Estimates for ideal, clean interfaces

| Compound | Method | Remark | Result |
|---|---|---|---|
| Cu₃Au(111)/Al₂O₃(0001) (corundum structure) interface | ML-predicted r2SCAN+rVV10 | this method failed a lab check: a work of adhesion's change between two substrates | interfacial cleavage energy 1.29 J/m² |
| film of P-3m1 Sm₂O₂S(01-11) on Pnma CuSbS₂(100) | ML-predicted r2SCAN+rVV10 | - | work of separation (WoS) 0.72 J/m² |
| film of I4/mcm Zr₂Ni(101) on Fm-3m HoS(100) | ML-predicted r2SCAN+rVV10 | - | work of separation (WoS) 1.92 J/m² |
| Fm-3m ThP(100) on I41md NbAs(001) | ML-predicted r2SCAN+rVV10 | - | work of separation (WoS) 2.83 J/m² |
| TiN(001)/Al₂O₃(100) (β-gallia structure) interface | ML-predicted r2SCAN+rVV10 | this method failed a lab check: a work of adhesion's change between two substrates | interfacial cleavage energy 0.61 J/m² |
| film of P4/nmm ZrSiS(001) on P6₃/mcm Ti₅Si₃(10-10) | ML-predicted r2SCAN+rVV10 | - | work of separation (WoS) 2.67 J/m² |
| film of Pnma CuSbS₂(001) on Pm-3m SrZrO₃(100) | ML-predicted r2SCAN+rVV10 | - | work of separation (WoS) 0.71 J/m² |
| film of P6₃/mmc CrSb(10-10) on P6₃/m Nb₃Se₄(10-10) | ML-predicted r2SCAN+rVV10 | - | work of separation (WoS) 1.03 J/m² |
| film of P6₃/mmc NiSb(0001) on Pm-3n Mo₃Si(111) | ML-predicted r2SCAN+rVV10 | - | work of separation (WoS) 4.77 J/m² |
| Pm-3n Nb3Ge(100) on Pna21 MgSiN2(010) | ML-predicted r2SCAN+rVV10 | this method failed a lab check: work of separation | work of separation (WoS) 2.83 J/m² |
| film of P4/nmm TaMoN(001) on P4/nmm AgLaOS(001) | ML-predicted r2SCAN+rVV10 | this method failed a lab check: work of separation | work of separation (WoS) 1.16 J/m² |
| film of Pm-3n V₃Sn(111) on R-3m Th₃N₄(0001) | ML-predicted r2SCAN+rVV10 | this method failed a lab check: work of separation | work of separation (WoS) 3.19 J/m² |
| film of Pnma Sb₂S₃(100) on P-43m Cu₃TaS₄(110) | ML-predicted r2SCAN+rVV10 | - | work of separation (WoS) 0.46 J/m² |
| P63/mmc Ru(10-10) on R-3 CaPdF6(10-11) | ML-predicted r2SCAN+rVV10 | this method failed a lab check: work of separation | work of separation (WoS) 2.65 J/m² |
| film of R-3c Ni₃C(01-12) on I4₁/amd CaCrO₄(110) | ML-predicted r2SCAN+rVV10 | this method failed a lab check: work of separation | work of separation (WoS) 1.27 J/m² |
| film of Fm-3m Cu(111) on I4/mmm Ba₄As₂O(110) | ML-predicted r2SCAN+rVV10 | this method failed a lab check: work of separation | work of separation (WoS) 0.9 J/m² |